Estimates, from a fitted model

# ML-estimated lattice thermal conductivity [W/(m K)]; ML-estimated θ_D [kelvin]; ML-estimated formation enthalpy [eV per atom]
TaAs₀.₉Ni₀.₁ 6.7 340 -0.55
AgK₂NbSe₄ 0.59 150 -0.98
Ti₅SiSb₂ [#140] 5.8 350 -0.71
RuSn₂Te [#204] 2.26 240 -0.31
ErCoGe 5.7 330 -0.71
MgSnAs2 8.7 270 -0.37
V₀.₇₆₅Mn₀.₀₈₅RuAs 5.3 350 -0.43
Y₇Ta₂BrO₁₅ 2.03 450 -3.68
Sr₅Al₂As₆ 1.37 260 -1.13
TiSO 4.44 440 -2.31
BaCrAgSbAs 1.75 210 -0.59
Nd₂Lu₃Cu₉P₇ 2.76 320 -0.86
VPdSn₆ 1.31 220 -0.20
Ba₄P₂Te 0.85 180 -1.40
CdSnSb₂ 2.74 200 -0.05
Ge0.1Sb2Te0.9Ru 1.33 240 -0.28
YbNi₂Bi₂ 2.31 170 -0.41
Yb0.846Er0.094Fe4Sb12.07 1.16 290 -0.19
Ga₁₂Ag₄Ge₅Te₂₇ 1.06 190 -0.33
Sr₃AlAg₃P₄ 1.53 290 -0.81
Ag₂H₂SeS 0.50 170 -0.11
Re₃Te₃MoSe₂S₃ 7.4 210 -0.44
Zr₀.₀₂₈₂Hf₀.₉₁₁₈Fe₄Sb₁₂.₀₇ 1.29 300 -0.17
InCuBi₂ 1.46 130 -0.03